Approximate values from a learned model for materials that may not exist.

According to ML-HSE06, the Si_Li defect in ZrLi11As5 (No. 8) (remark: further charges may be stable) has a trap level Et − Ev (+1/0) of 1.15 eV.
According to ML-r²SCAN+D4, Hg2TeI3 (No. 12) has a modulus of rigidity of 5.8 GPa.
At the ML-HSE06+SOC level, AlSb/Hg0.25Zn0.125Mg0.625Se on InP(110) (remark: this method failed a lab check) shows an Ev(AlSb) - Ev(Hg0.25Zn0.125Mg0.625Se) of 1.73 eV.
At the ML-r²SCAN+rVV10 level, PaSr2P3 (No. 70) shows an enthalpy of formation of -1.45 eV per atom.